Approximate values: calculated results with some random noise added.

Our approximate r2SCAN meta-GGA estimate of the E(2−/−) - E_VBM for the niobium-indium pair (Nb_Hf–In_Hf) in monoclinic HfO2 is 4.13 eV.
For the lithium-nitrogen pair (Li_i–N_O) in alpha-quartz SiO2 (P3221) (remark: the host may rearrange around N_O–Li_i(-2); some electrons of N_O–Li_i(-2) may be the host's own), approximate HSE06 hybrid DFT gives the E(2−/0) - E_VBM as 7.9 eV.
Question: For the hydrogen-lanthanum pair (H_i–La_Hf) in hafnon (HfSiO4), what is the E(+/2+) - E_VBM in approximate HSE06 hybrid DFT? Answer: 0.6 eV.
Entry for the sulfur-gallium pair (S_O–Ga_Si) in α-quartz SiO2: approximate HSE06 hybrid DFT E(+/2+) - E_VBM = 1.05 eV.
The approximate PBE0 number for the E(2−/0) - E_VBM of the oxygen-zirconium pair (O_i–Zr_Hf) in ferroelectric orthorhombic HfO2 is 2.42 eV.
Here the E(3+/4+) - E_VBM for a defect pair of a vanadium dopant on a silicon site and a fluorine dopant on a carbon site in 4H-SiC (remark: F_C–vanadium_Si(+4) may not be converged) is given by approximate r2SCAN meta-GGA as about -0.20 eV.
Estimated E(0/2+) - E_VBM for F on O's site next to interstitial H in monoclinic HfO2 (P21/c) (approximate r2SCAN meta-GGA): 3.2 eV.
What does approximate HSE06 hybrid DFT give for the E(0/+) - E_VBM of Si on C's site next to interstitial C in C (Fd-3m)? about 1.09 eV.
Approximate r2SCAN meta-GGA puts the E(4+/6+) - E_VBM for the nitrogen-nitrogen pair (N_O–N_O) in anatase TiO2 (I41/amd) (remark: N_O–N_O(+6) may not be converged; a level of N_O–N_O may be missing) at about -0.17 eV.
We report the approximate r2SCAN meta-GGA E(3+/4+) - E_VBM for the zinc-nitrogen pair (Zn_Ga–N_O) in beta-Ga2O3 (remark: the host may rearrange around N_O–Zn_Ga(+4)) as about -0.11 eV.
Property: E(4−/3−) - E_VBM; system: Si on Al's site next to Ti on Al's site in α-Al2O3 (R-3c); approximate PBE0 value: 7.80 eV.
Method: approximate PBE0; property: E(0/+) - E_VBM; structure: a vacancy on the magnesium sublattice in MgO; value: about 1.2 eV.
For a titanium dopant on a hafnium site in m-HfO2, the E(0/+) - E_VBM at the approximate HSE06 hybrid DFT level of theory is 0.5 eV.
For the vacancy-tin pair (V_O–Sn_Ga) in β-Ga2O3 (remark: at or just beyond a band edge in HSE06), we find the approximate HSE06 hybrid DFT E(−/+) - E_VBM to be about 4.57 eV.
